Ho1 O3 Sc1 in #161 by ML-r2SCAN, quasi-harmonic to first order → mean linear thermal expansion coefficient at 300 K from r2SCAN 6.2 ppm/°C
Nd2 O9 Ti3 in #165 by ML-r2SCAN, quasi-harmonic to first order → mean linear thermal expansion coefficient at 300 K from r2SCAN 10.9 ppm/°C
La1 Pt1 Sc1 in #62 by ML-r2SCAN, quasi-harmonic to first order → mean linear thermal expansion coefficient at 300 K from r2SCAN 10.6 ppm/°C
VIr2Pd in Ama2 by ML-r2SCAN, quasi-harmonic to first order → mean linear thermal expansion coefficient at 300 K from r2SCAN 7.9 ppm/°C
FeCuMo2Rh in Immm by ML-DFT-r2SCAN → mean linear CTE at 300 K 8.5 ppm/°C
Hf1 Si1 in #198 by ML-DFT-r2SCAN → mean linear CTE at 300 K 7.4 ppm/°C
BaAs4O6 in P4/mmm by ML-DFT-r2SCAN → mean linear CTE at 300 K 16.7 ppm/°C
Cu1 Ge2 Zr6 in #189 by ML-r2SCAN, quasi-harmonic to first order → mean linear thermal expansion coefficient at 300 K from r2SCAN 8.7 ppm/°C